A fitted model's guesses.

Bi2CoTi4 (space group #140)
functional: ML-r2SCAN
plasma frequency: 1.62 eV

Sn3AgSr4 (space group #25)
functional: ML-r2SCAN
plasma frequency: 2.14 eV

NiCa2Sr (space group #63)
functional: ML-r2SCAN+rVV10
plasma frequency: 2.51 eV

Ca12TiGe2Pt3O3 (space group #63)
functional: ML-r2SCAN
plasma frequency: 1.49 eV

Sn4Cu2Rh (space group #166)
functional: ML-r2SCAN
plasma frequency: 6.32 eV

GaLu12Te16S (space group #115)
functional: ML-r2SCAN+rVV10
plasma frequency: 2.32 eV

Au2PdSn6Ta5 (space group #36)
functional: ML-r2SCAN
plasma frequency: 2.24 eV

Pd5RuSc6 (space group #65)
functional: ML-r2SCAN
plasma frequency: 5.30 eV

Nd3Th3H8Pt2O8 (space group #25)
functional: ML-r2SCAN
plasma frequency: 2.30 eV

Zn3Ru4MgBa2 (space group #115)
functional: ML-r2SCAN
plasma frequency: 2.63 eV

Ru2GdP2 (space group #139)
functional: ML-r2SCAN
plasma frequency: 4.12 eV

Au9Pt3Ga3Zn7La (space group #12)
functional: ML-r2SCAN
plasma frequency: 4.85 eV

Ca2Au6Sb3 (space group P3m1)
functional: ML-r2SCAN
plasma frequency: 2.96 eV

Rh5TaTi6 (space group #71)
functional: ML-r2SCAN
plasma frequency: 3.46 eV

Sc2BC2 (space group #142)
functional: ML-r2SCAN
plasma frequency: 3.60 eV

AuV3Ta3 (space group #2)
functional: ML-r2SCAN
plasma frequency: 2.25 eV